Estimates for ideal, clean interfaces

We ran estimated r²SCAN+rVV10 on cubic ZrC(100) grown on cubic BaNbO3(110) and found that its interface separation energy is 1.69 J m-2.
We ran estimated r²SCAN+rVV10 on rhombohedral Bi3Se4(0001) grown on hexagonal Pt2B(0001) and found that its interface separation energy is 1.47 J m-2.
We ran estimated r²SCAN+rVV10 on R-3 CaSnO3(0001) on R-3c Cr2O3(01-12) and found that its interface separation energy is 1.14 J m-2.
When tetragonal V5Si3(100) grown on cubic Mo3Si(100) is calculated with estimated r²SCAN+rVV10, the interface separation energy is 5.25 J m-2.